Neural-network predictions for real and hypothetical materials (not simulated directly):

Task: estimate the ML-r2SCAN+U result for a neutral O vacancy in ZnHf(BO3)2 (C2/c) (O-rich).
Answer: E_f 6.15 eV

Q: What does ML-r2SCAN give for a neutral Al vacancy in Al12TiO20 (I23, no. 197) (Al-rich chemical potentials)?
A: The E_f is 12.16 eV.

Task: estimate the ML-r2SCAN result for a neutral Ti vacancy in Ti5Si3 (I4/mcm, no. 140) (Ti-rich chemical potentials).
Answer: E_f 2.52 eV

Task: estimate the ML-r2SCAN+rVV10 result for a neutral Ag vacancy in Ag2Al2Te3S (C2, no. 5) (Ag-rich chemical potentials).
Answer: E_f 0.63 eV

Q: What does ML-r2SCAN give for a neutral Zn vacancy in ZnMn4Pt4 (I4/mmm, no. 139) (Zn-rich chemical potentials)?
A: The E_f is 1.78 eV.

Q: What does ML-r2SCAN+rVV10 give for a neutral O vacancy in ScMo2O2 (R-3m, no. 166) (O-rich chemical potentials)?
A: The E_f is 5.34 eV.

Q: What does ML-r2SCAN+U give for a neutral Sb vacancy in Ca2GdSbO6 (Pc, no. 7) (Sb-rich chemical potentials)?
A: The E_f is 11.17 eV.

Q: What does ML-r2SCAN give for a neutral S vacancy in AgPS3 (C2/m, no. 12) (S-rich chemical potentials)?
A: The E_f is 0.89 eV.

Task: estimate the ML-r2SCAN result for a neutral Pt vacancy in AgPtSn (F-43m) (Pt-rich).
Answer: E_f 0.96 eV

Q: What does ML-r2SCAN give for a neutral Ag vacancy in Ca7Ag3Sn2As3O20 (R3m, no. 160) (Ag-rich chemical potentials)?
A: The E_f is 0.30 eV.

Task: estimate the ML-r2SCAN+rVV10 result for a neutral S vacancy in NaLa2GaS5 (Cmc2_1, no. 36) (S-rich chemical potentials).
Answer: E_f 2.91 eV

Task: estimate the ML-r2SCAN+rVV10 result for a neutral Te vacancy in La3GeSb9Te19 (P1) (Te-rich).
Answer: E_f 1.29 eV

Task: estimate the ML-r2SCAN result for a neutral Ti vacancy in Li2TiF6 (P4_2/mnm, no. 136) (Ti-rich chemical potentials).
Answer: E_f 16.49 eV

Q: What does ML-r2SCAN+rVV10 give for a neutral Sb vacancy in CuHg2AlSb4 (I-42m, no. 121) (Sb-rich chemical potentials)?
A: The E_f is 1.24 eV.

Task: estimate the ML-r2SCAN+rVV10 result for a neutral I vacancy in Ca2BiI (R-3m, no. 166) (I-rich chemical potentials).
Answer: E_f 3.67 eV

Task: estimate the ML-r2SCAN+U result for a neutral O vacancy in TiSrO3 (R-3, no. 148) (O-rich chemical potentials).
Answer: E_f 6.15 eV

Task: estimate the ML-r2SCAN result for a neutral Te vacancy in TeO3 (P-1, no. 2) (Te-rich chemical potentials).
Answer: E_f 9.77 eV

Q: What does ML-r2SCAN+rVV10 give for a neutral I vacancy in Sr2LiAsI2 (P63/mmc) (I-rich)?
A: The E_f is 3.93 eV.

Task: estimate the ML-r2SCAN result for a neutral N vacancy in La3AsNS (P21/m) (N-rich).
Answer: E_f 3.44 eV

Q: What does ML-r2SCAN+rVV10 give for a neutral O vacancy in BiGaO3 (R-3, no. 148) (O-rich chemical potentials)?
A: The E_f is 4.20 eV.

Task: estimate the ML-r2SCAN result for a neutral Nb vacancy in NbB2 (P6/mmm) (Nb-rich).
Answer: E_f 1.17 eV

Q: What does ML-r2SCAN give for a neutral Zn vacancy in ZnSiO3 (R-3, no. 148) (Zn-rich chemical potentials)?
A: The E_f is 6.42 eV.

Task: estimate the ML-r2SCAN result for a neutral Pd vacancy in Er2Pd2In (P4/mbm, no. 127) (Pd-rich chemical potentials).
Answer: E_f 1.79 eV

Task: estimate the ML-r2SCAN result for a neutral Pt vacancy in Ni8Pt2Si (C2/m, no. 12) (Pt-rich chemical potentials).
Answer: E_f 1.75 eV